{"formula": "amorphous S15Sb6Te79", "xc": "ML-r²SCAN+D3", "remark": "a learned potential made the glass", "estimated E_gap (excl. tail states) [eV]": 0.9}